These calculated values have been blurred a little, so none is exact

We ran approximate HSE06 on As on the C site paired with a missing C atom in diamond and found that its +1/0 charge-state transition energy above the VBM is 0.77 eV.
We ran approximate HSE06 on the nearest-neighbour configuration of As substituting for Si and P at a site normally held by Si in 4H-SiC and found that its location of ε(+2/0) above the valence band edge is 3.12 eV.
We ran approximate HSE06 on a single La atom replacing Al and substitutional Ti on the Al site side by side in α-Al2O3 and found that its thermodynamic +3/+2 level above the valence band is 0.12 eV.
We ran approximate HSE06 on the nearest-neighbour pair of substitutional P on the Ge site and N occupying one O site in quartz-type GeO2 and found that its transition level for +2/+1 relative to the VBM is 0.08 eV.